Y2Ag5Al5 [#47], neutral aluminum-site vacancy, Al-rich; ML-DFT-r2SCAN; defect formation enthalpy ΔH_f: 1.4 eV